Estimates from a network trained on simulations for real and hypothetical materials.

formula & symmetry & system & method & remark & result \\
\hline
amorphous Sb50Te12Se38 & - & - & an ML model of a learned potential & - & mass density (ρ) 5.60 g/cm³ \\
ZrTeSe2 & No. 11 & - & ML-r2SCAN+rVV10 & - & plasma frequency ωp 0.94 eV \\
Y2Po3(001) surface & No. 70 & - & an ML model of the study of adsorption in HSE06+D4 (starting from r2SCAN's structures) & - & adsorption energy E_ads of CO calculated using HSE06 with the D4 dispersion correction -0.68 eV \\
C17H13N3O & No. 2 & H vacancy (VH) & ML-HSE06 & further charges may be stable & (1-/0) defect level above the top of the valence band 2.82 eV \\
RaC2O5 & No. 15 & - & ML-HSE06 & - & electronic part of the relative permittivity (εel) 2.40 \\
Pd2CoPo2 & No. 72 & - & ML-HSE06 & - & predicted band gap 0.00 eV \\
amorphous Si66Mg24Al10 oxide & - & - & an ML model of a learned potential & - & mass density (ρ) 2.40 g/cm³ \\
Au(001) coating on NbB(111) (CrB structure) & - & - & ML-r2SCAN+rVV10 & this method failed a lab check & reversible work per unit area to separate the interface into two free surfaces 3.09 J m-2 \\
amorphous W31Ge13Ag50S6 & - & - & ML-r2SCAN+rVV10 & a learned potential made the glass & elastic modulus (E) 80 GPa \\
cubic NdSe(100)/tetragonal MgF2(100) & - & - & ML-r2SCAN+rVV10 with HSE06 band edges & this method failed a lab check; 4f levels left out & n-SBH 1.31 eV \\
amorphous 87.6SiO2–9.6Nb2O5–2.8Al2O3 (mol%) & - & - & ML-r2SCAN+rVV10 & a learned potential made the glass & mass density (ρ) 2.57 g/cm³ \\
Ga2GeO5(100) surface & No. 58 & - & an ML model of the study of adsorption in HSE06+D4 (starting from r2SCAN's structures) & - & adsorption energy E_ads of OH calculated using HSE06 with the D4 dispersion correction 1.72 eV \\
Os3Hf on a-Al2O3, with 2 O/nm² at the interface & - & - & ML-r²SCAN & a learned potential made the glass & unrelaxed W_sep 2.77 J m-2 \\
La4PdGe2 & I-42d & (102) surface & ML-PBEsol & - & specific surface energy 0.96 J m-2 \\
ZrZn2 deposited on GaN(000-1) & - & - & ML-r2SCAN with HSE06 band edges & this method failed a lab check & n-SBH 0.93 eV \\
PtNiGd & No. 62 & - & ML-r²SCAN & - & predicted band gap 0.00 eV \\
Zn(0001) coating on Ti-terminated PbTiO3(100) (tetragonal perovskite structure) & - & - & ML-r2SCAN+rVV10 & this method failed a lab check & reversible work per unit area to separate the interface into two free surfaces 0.71 J m-2 \\
Sr4Sb6O19 & I23 & - & ML-r2SCAN+rVV10 & - & predicted band gap 2.24 eV \\
Cu2Mg2Ca & No. 44 & - & ML-r²SCAN & - & plasma frequency ωp 5.90 eV \\
Al2In2CsSb3Te2 & No. 115 & - & ML-r2SCAN+rVV10 & - & isotopically pure average lattice thermal conductivity at room temperature (r2SCAN, BTE) 2.46 W/(m K) \\
YSe2 in bilayer form & - & - & ML-r2SCAN+rVV10 & this method failed a lab check & energy per unit area required to separate the layers 0.349 J m-2 \\
amorphous Cr60Co40 & - & - & ML-r²SCAN & a learned potential made the glass & ΔE_form 0.36 eV/atom \\
C2H5IN6PbS & P21/c & - & ML-r2SCAN+rVV10 & - & modulus of rigidity (G) 8.3 GPa \\
amorphous 50Al2O3–50La2O3 (mol%) & - & - & ML-r2SCAN+rVV10 & a learned potential made the glass & elastic modulus (E) 94 GPa \\